## ordered Zr$_{0.75}$Hf$_{0.25}$ (space group Cmcm)
ML-r²SCAN results
P-wave velocity V$_{P}$: 4.40 km s⁻¹

## MgSi$_{2}$Ti (space group Imm2)
ML-r²SCAN results
ε″ (interband, 2 eV): 21.4

## C$_{4}$H$_{10}$BrNO$_{3}$ (space group P2$_{1}$)
ML-r2SCAN+rVV10 shifted to the HSE06 gap results
coefficient of direct absorption for 589 nm light: 0.0 per μm

## Ca$_{6}$MnNi (space group P$\bar{3}$1c)
ML-r²SCAN results
reflectivity at 633 nm: 65.6 %